Machine-learning estimates, not calculations

Within ML-predicted r2SCAN, Pd_int with charge +2 in ZrO2 in P42/nmc (tetragonal) is found to have a migration energy of 2.22 eV.
Within estimated HSE06, substitutional Y on the Ga sublattice beside a Fe atom occupying a Ga site in wurtzite GaN (remark: shallow levels aren't counted) is found to have a (+1/0) level measured from the valence band maximum of 0.06 eV.
An extra Na atom between lattice sites and the Br-on-O substitution side by side in α-Al2O3 was studied in surrogate HSE06, where its binding energy (positive if they attract) (Br_O(+1) + Na_i(+1) → Br_O–Na_i(+2)) equals -0.16 eV.
The Pd_Ge-Ge_i pair in zinc-blende SiGe (an ordered alloy) was studied in ML-predicted HSE06, where its reaction energy gain for Pd_Ge(0) + Ge_i(+1) → Pd_Ge–Ge_i(+1) equals 1.41 eV.
Within ML-estimated HSE06, F on Te's site next to interstitial H in ZnTe in F-43m is found to have a defect-pair binding energy for F_Te(+1) + H_i(-1) → F_Te–H_i(0) of 1.47 eV.
As on O's site next to interstitial O in monoclinic HfO2 in P21/c was studied in ML-predicted HSE06 (remark: shallow levels aren't counted), where its depth of the -1/-3 level below the CBM equals 2.24 eV.
Within ML-HSE06, the K interstitial paired with the Sc_Si substitutional defect at nearest-neighbour distance in Si2N2O in Cmc21 is found to have a Fermi-level-dependent binding energy at the conduction band's bottom of -0.04 eV.
Within ML-estimated HSE06, a complex of a single Na interstitial and Lu substituting for Si at nearest-neighbour separation in diamond cubic Si in Fd-3m (remark: shallow levels aren't counted) is found to have a +1/0 transition level relative to the CBM (downward) of 0.98 eV.
Within ML-HSE06, the As-on-O substitution immediately neighbouring one Nb atom in place of a host Zn atom in InGaZnO4 in P2/m (an ordered alloy) (remark: shallow levels aren't counted) is found to have a CBM-referenced depth of ε(+8/+6) of 2.68 eV.
Ag_int, q = 0 in C in Fd-3m (diamond-cubic) was studied in ML-predicted HSE06, where its kinetic barrier to long-range diffusion equals 2.03 eV.
A complex of substitutional Zr on the Si site and one Be atom in an interstitial position at nearest-neighbour separation in β-Si3N4 was studied in estimated HSE06, where its complex binding energy, Zr_Si(-2) + Be_i(0) → Zr_Si–Be_i(-2) equals 1.25 eV.
A complex of a vacant La site and the V_Al defect at nearest-neighbour separation in rhombohedral LaAlO3 was studied in estimated HSE06, where its binding energy (positive if they attract) (v_Al(0) + v_La(-3) → v_Al–v_La(-3)) equals 0.54 eV.
Within estimated HSE06, the 1NN complex of one Y atom in place of a host W atom with substitutional O on the S site in tungstenite (WS2) in P63/mmc (remark: shallow levels aren't counted) is found to have a ε(-1/-2) above the valence band maximum of 0.83 eV.
The 1NN complex of the Cl_i defect with one Si atom in place of a host Ge atom in diamond-cubic Ge in Fd-3m was studied in ML-HSE06, where its pair binding energy for a Fermi level at the conduction band's bottom equals 0.22 eV.
Within surrogate HSE06, a complex of a B atom occupying a Sr site and Zn on the Ti site in tetragonal SrTiO3 in I4/mcm is found to have an energy gain upon B_Sr(+1) + Zn_Ti(-2) → B_Sr–Zn_Ti(-1) of 0.33 eV.
The nearest-neighbour pair of Be on the Cu sublattice and the V_O defect in cuprite Cu2O was studied in ML-predicted HSE06, where its pair binding energy (Be_Cu(0) + v_O(0) → Be_Cu–v_O(0)) equals 0.18 eV.
Within ML-HSE06, a single Ga atom replacing Hf in the first coordination shell of one Li atom in an interstitial position in Hf0.5Zr0.5O2 in hafnia's polar orthorhombic form, with Hf and Zr in alternate (001) planes (remark: shallow levels aren't counted) is found to have a ε(+1/0) measured down from the conduction band edge of 4.97 eV.
The nearest-neighbour configuration of the Mn_i defect and Ga substituting for Al in wurtzite AlN was studied in surrogate HSE06, where its complex binding energy for total charge +3 equals 0.09 eV.
A vacant Si site beside Se in place of one C atom in 4H-SiC was studied in surrogate HSE06 (remark: shallow levels aren't counted), where its -1/-2 level, VBM-referenced equals 2.51 eV.
The Fe_Zn substitutional defect next to Ga on the S sublattice in sphalerite (ZnS) was studied in ML-predicted HSE06, where its binding energy associated with Fe_Zn(+1) + Ga_S(+2) → Fe_Zn–Ga_S(+3) equals 0.64 eV.
Within ML-predicted HSE06, substitutional Ti on the O site next to substitutional Zn on the Ti site in anatase TiO2 is found to have a binding energy (attraction positive) for Ti_O(0) + Zn_Ti(-2) → Ti_O–Zn_Ti(-2) of 0.9 eV.
Within estimated HSE06, Ge on Sc's site next to Sr on Sc's site in bixbyite Sc2O3 is found to have a charge-conserving binding energy for Ge_Sc(+1) + Sr_Sc(+1) → Ge_Sc–Sr_Sc(+2) of 0.49 eV.
Within ML-r2SCAN, Ge atom at an interstitial site with charge +4 in α-quartz SiO2 is found to have a hopping barrier for long-range diffusion of 0.66 eV.
Within ML-predicted HSE06, a complex of C in place of one Se atom and a vacant Zn site in zinc-blende ZnSe in F-43m (remark: shallow levels aren't counted) is found to have a -2/-3 thermodynamic level (from VBM) of 1.87 eV.
The C_N-In_B pair in zinc-blende BN was studied in ML-estimated HSE06 (remark: shallow levels aren't counted), where its thermodynamic +1/0 level above the valence band equals 0.8 eV.
Si substituting for Se in the first coordination shell of Sc on the W sublattice in 2H-WSe2 in P63/mmc was studied in ML-estimated HSE06, where its neutral-state association energy equals 0.92 eV.
Within surrogate HSE06, one K atom in place of a host La atom and a single As atom replacing O on neighbouring sites in A-La2O3 is found to have a binding energy of the +5 complex of 2.99 eV.
Br in place of one As atom next to a vacant Ga site in ZB GaAs was studied in ML-HSE06 (remark: shallow levels aren't counted), where its transition level above valence band (0/-1) equals 0.26 eV.
Within ML-HSE06, an interstitial K atom and B on the In sublattice side by side in bixbyite In2O3 in Ia-3 is found to have a pair binding energy (B_In(0) + K_i(+1) → B_In–K_i(+1)) of 0.54 eV.
Within ML-predicted HSE06, migration of interstitial Sc in CdTe in F-43m (zinc-blende, charge +3) is found to have a hopping barrier for long-range diffusion of 1.03 eV.
The K_Mo-Ta_Mo pair in 2H-MoS2 in P63/mmc was studied in ML-estimated HSE06 (remark: shallow levels aren't counted), where its transition level above valence band (-1/-2) equals 0.73 eV.
Within ML-predicted r2SCAN, Pd on interstitial sites carrying total charge +1 in GeO2 (α-quartz) is found to have a hopping barrier for long-range diffusion of 0.38 eV.